As14Te67Se19 glass
functional: ML-r2SCAN with HSE06's shift
remark: a learned potential made the glass; this method failed a lab check
estimated E_Tauc: 0.63 eV

(HfO2)0.88(BaO)0.12 glass
functional: ML-r2SCAN with HSE06's shift
remark: a learned potential made the glass; this method failed a lab check
estimated E_Tauc: 5.51 eV

Ge68Si6As26 glass
functional: ML-r2SCAN with HSE06's shift
remark: a learned potential made the glass; this method failed a lab check
estimated E_Tauc: 0.54 eV

amorphous Ga64K27Na6La3 oxide
functional: ML-r2SCAN with HSE06's shift
remark: a learned potential made the glass; this method failed a lab check
estimated E_Tauc: 3.62 eV

(In2O3)0.244(Al2O3)0.237(SnO2)0.281(WO3)0.237 glass
functional: ML-r2SCAN with HSE06's shift
remark: a learned potential made the glass; this method failed a lab check
estimated E_Tauc: 3.75 eV

Si9Sb35Te56 glass
functional: ML-r2SCAN with HSE06's shift
remark: a learned potential made the glass; this method failed a lab check
estimated E_Tauc: 0.79 eV

Sb41Te45S14 glass
functional: ML-r2SCAN with HSE06's shift
remark: a learned potential made the glass; this method failed a lab check
estimated E_Tauc: 0.77 eV

(Ta2O5)0.88(Al2O3)0.12 glass
functional: ML-r2SCAN with HSE06's shift
remark: a learned potential made the glass; this method failed a lab check
estimated E_Tauc: 4.71 eV

amorphous Zr65Ti19Hf16 oxide
functional: ML-r2SCAN with HSE06's shift
remark: a learned potential made the glass; this method failed a lab check
estimated E_Tauc: 4.43 eV

Ba–Hf–O glass (28.2 at.% Ba, 14.5 at.% Hf and 57.3 at.% O)
functional: ML-r2SCAN with HSE06's shift
remark: a learned potential made the glass; this method failed a lab check
estimated E_Tauc: 4.62 eV

Na45Te55 glass
functional: ML-r2SCAN with HSE06's shift
remark: a learned potential made the glass; this method failed a lab check
estimated E_Tauc: 1.37 eV

(Ta2O5)0.279(TiO2)0.343(Ga2O3)0.15(MgO)0.229 glass
functional: ML-r2SCAN with HSE06's shift
remark: a learned potential made the glass; this method failed a lab check
estimated E_Tauc: 4.43 eV

(ZrO2)0.419(La2O3)0.196(Ta2O5)0.155(SiO2)0.23 glass
functional: ML-r2SCAN with HSE06's shift
remark: a learned potential made the glass; this method failed a lab check
estimated E_Tauc: 5.17 eV

Te74Se26 glass
functional: ML-r2SCAN with HSE06's shift
remark: a learned potential made the glass; this method failed a lab check
estimated E_Tauc: 0.57 eV

amorphous Ti66Co21Si13 oxide
functional: ML-r2SCAN with HSE06's shift
remark: a learned potential made the glass; this method failed a lab check
estimated E_Tauc: 4.03 eV

(SiO2)0.583(HfO2)0.281(CaO)0.094(P2O5)0.042 glass
functional: ML-r2SCAN with HSE06's shift
remark: a learned potential made the glass; this method failed a lab check
estimated E_Tauc: 6.34 eV

(SiO2)0.79(ZnO)0.21 glass
functional: ML-r2SCAN with HSE06's shift
remark: a learned potential made the glass; this method failed a lab check
estimated E_Tauc: 5.14 eV

(SiO2)0.908(SrO)0.071(Al2O3)0.02 glass
functional: ML-r2SCAN with HSE06's shift
remark: a learned potential made the glass; this method failed a lab check
estimated E_Tauc: 7.16 eV

(Bi2O3)0.55(SiO2)0.333(Al2O3)0.117 glass
functional: ML-r2SCAN with HSE06's shift
remark: a learned potential made the glass; this method failed a lab check
estimated E_Tauc: 3.57 eV

(SiO2)0.74(GeO2)0.26 glass
functional: ML-r2SCAN with HSE06's shift
remark: a learned potential made the glass; this method failed a lab check
estimated E_Tauc: 6.03 eV

amorphous Hf54Nb46 oxide
functional: ML-r2SCAN with HSE06's shift
remark: a learned potential made the glass; this method failed a lab check
estimated E_Tauc: 4.31 eV

Ge16Sb23Te39S22 glass
functional: ML-r2SCAN with HSE06's shift
remark: a learned potential made the glass; this method failed a lab check
estimated E_Tauc: 0.84 eV

Al35As31Se9S25 glass
functional: ML-r2SCAN with HSE06's shift
remark: a learned potential made the glass; this method failed a lab check
estimated E_Tauc: 2.14 eV

amorphous Hf55Zr22Si16Al7 oxide
functional: ML-r2SCAN with HSE06's shift
remark: a learned potential made the glass; this method failed a lab check
estimated E_Tauc: 5.46 eV